crystal & space group & theory & electron band mass [m_0] \\
\hline
V$_{2}$CaO$_{2}$F$_{8}$ & P$\bar{1}$, #2 & ML-r2SCAN+rVV10 & 18.9 \\